Surrogate-model predictions

alpha-aluminium oxide, C-N pair (C_O–N_i) by estimated HSE06 (remark: shallow levels aren't counted) -> transition level below conduction band (-1/-3) 2.55 eV